Q: What does ML-r²SCAN give for a Hf3Mn gate on hafnium oxide, with 4.5 O/nm² at the interface (remark: a learned potential made the glass)?
A: The unrelaxed work of separation is 3.7 J/m².

Task: estimate the ML-r²SCAN result for a crystalline TiYC2 gate on hafnium oxide, with 7 O/nm² at the interface (remark: a learned potential made the glass).
Answer: unrelaxed work of separation 3.1 J/m²

Task: estimate the ML-r²SCAN result for a NiPt gate on silica (remark: a learned potential made the glass).
Answer: unrelaxed work of separation 0.6 J/m²

Q: What does ML-r²SCAN give for an IrSb gate on hafnium silicate (remark: a learned potential made the glass)?
A: The unrelaxed work of separation is 0.1 J/m².

Q: What does ML-r²SCAN give for a TiZr gate on alumina, with 7 O/nm² at the interface (remark: a learned potential made the glass)?
A: The unrelaxed work of separation is 2.5 J/m².

Task: estimate the ML-r²SCAN result for a TcPt gate on alumina (remark: a learned potential made the glass).
Answer: unrelaxed work of separation 1.7 J/m²

Task: estimate the ML-r²SCAN result for an Au3Hf gate on hafnium silicate (remark: a learned potential made the glass).
Answer: unrelaxed work of separation 1.1 J/m²

Q: What does ML-r²SCAN give for a crystalline NbAlN2 gate on hafnium oxide, with 2 O/nm² at the interface (remark: a learned potential made the glass)?
A: The unrelaxed work of separation is 4.1 J/m².

Q: What does ML-r²SCAN give for a Ba3La gate on hafnium oxide (remark: a learned potential made the glass)?
A: The unrelaxed work of separation is 2.6 J/m².

Q: What does ML-r²SCAN give for crystalline Os on amorphous ZrO2 with 7 O/nm² between them (remark: a learned potential made the glass)?
A: The unrelaxed work of separation is 1.7 J/m².

Q: What does ML-r²SCAN give for IrOs on amorphous Al2O3 (remark: a learned potential made the glass)?
A: The unrelaxed work of separation is 1.7 J/m².

Task: estimate the ML-r²SCAN result for a SbSr gate on zirconia (remark: a learned potential made the glass).
Answer: unrelaxed work of separation 1.9 J/m²